Task: estimate the ML-r²SCAN result for InZnCu in Ima2.
Answer: AU 0.29